ML-r²SCAN gives CaS2Zn [P-4m2] a r2SCAN electronic dielectric constant of 4.56.
ML-r²SCAN predicts that In8CuSn8Ru8Rh7 [Pm] has an average linear thermal expansion coefficient at 300 K of 9.9 10⁻⁶/K.
ML-r2SCAN+rVV10 gives MgS5Zn4 [Cmc21] a predicted VBM–CBM gap of 3.04 eV.
ML-DD-RSH-CAM gives the point defect S_{Zn} in ZnS (zinc(II) sulfide) [R3m] (remark: further charges may be stable) a transition level ε(0/-1) measured from the VBM of 2.53 eV.